Within ML-r²SCAN, rhombohedral Hf₆Os₆Pb₁₇ (space group R3̄m) is found to have a mean atomic volume of 25.0 Å^3/atom. Within ML-r²SCAN and HSE06, triclinic B₂NiGe₄O₁₂ (space group P1̄) is found to have an IIR of the strongest band of 2954 km/mol.